These calculated values have been blurred a little, so none is exact

{"formula": "α-Al2O3", "sg": "R-3c", "case": "Cl on O's site next to a vacancy of Al", "xc": "approximate HSE06 hybrid DFT", "remark": "Cl_O–v_Al can rearrange into a lower defect", "transition level above valence band (+1/0) [eV]": 1.29}